{"formula": "SrTi3Zn2Si3O15", "sg": "#215", "case": "(100) surface plane, from the bulk band edges", "xc": "ML-r2SCAN meta-GGA", "ionisation energy [eV]": 7.27}
{"formula": "RbInSe2", "sg": "Pbca", "xc": "ML-r2SCAN meta-GGA", "ΔHf [eV atom⁻¹]": -1.09}
{"formula": "a-P–Si–O (17.6 at.% P, 12.8 at.% Si and 69.6 at.% O)", "xc": "ML-r2SCAN+rVV10", "remark": "a learned potential made the glass", "volumetric mass density [g/cm3]": 2.43}
{"formula": "Ac3LaY4W3O22", "sg": "P-1", "case": "(10-2) surface, from the bulk band edges", "xc": "ML-r2SCAN meta-GGA", "ionisation energy [eV]": 6.32}
{"formula": "La2ScMgO", "sg": "#123", "xc": "ML-r2SCAN meta-GGA", "remark": "without LO-TO splitting", "ω_max(Γ) [cm^-1]": 354}
{"formula": "Hf2Ta2ZnO10", "sg": "#1", "case": "V_Hf migration, ion charge: 3, path: the easiest", "xc": "ML-r2SCAN on a learned potential's paths", "diffusion energy barrier [eV]": 3.20}
{"formula": "Ti5Ir", "sg": "#65", "case": "(010) surface plane", "xc": "an ML model of the study of adsorption in HSE06 (starting from r2SCAN's structures)", "hybrid-DFT (HSE06) adsorption energy for *H [eV]": -1.20}
{"formula": "Sn(100) deposited on MgB2(10−11) (aluminium diboride structure)", "xc": "ML-r2SCAN+rVV10", "remark": "this method failed a lab check", "work of separation W_sep [J/m^2]": 1.52}
{"formula": "Fm-3m NaCl(100) on C2/m AlNbO4(001)", "xc": "ML-r2SCAN+rVV10 with HSE06 band edges", "valence band offset of NaCl with respect to AlNbO4 [eV]": 0.40}
{"formula": "ScHf3N4", "sg": "#65", "case": "(100) surface plane", "xc": "ML-r2SCAN meta-GGA", "γ_surf [J/m^2]": 1.65}
{"formula": "β-Al0.75In0.25GaO3/β-Al0.75Ga1.25O3 on β-Al0.25Ga1.75O3(010)", "xc": "an ML model of a dielectric-dependent hybrid+SOC", "remark": "this method failed a lab check", "valence band offset of β-Al0.75In0.25GaO3 with respect to β-Al0.75Ga1.25O3 [eV]": 0.00}
{"formula": "a-Lu–Sn–Zr–O (14.7 at.% Lu, 12.5 at.% Sn, 8.6 at.% Zr and 64.2 at.% O)", "xc": "ML-r2SCAN+rVV10", "remark": "a learned potential made the glass", "ΔEf [eV atom⁻¹]": -3.00}
{"formula": "a-GaGeSbS (atomic ratio Ga:Ge:Sb:S = 34:39:24:3)", "xc": "ML-r2SCAN with HSE06's shift", "remark": "a learned potential made the glass; this method failed a lab check", "estimated E_Tauc [eV]": 0.40}
{"formula": "Ga3Al2As3S3", "sg": "Pmm2", "xc": "ML-HSE06 hybrid DFT", "electronic contribution to the dielectric constant": 6.87}
{"formula": "a-Al–Sr–Si–O (30.1 at.% Al, 10.5 at.% Sr, 1.3 at.% Si and 58.2 at.% O)", "xc": "ML-HSE06 hybrid DFT", "remark": "a learned potential made the glass", "estimated band gap (tail states included) [eV]": 5.02}
{"formula": "Na2TlCdF8", "sg": "#47", "xc": "ML-r2SCAN+D3", "compression modulus [GPa]": 53}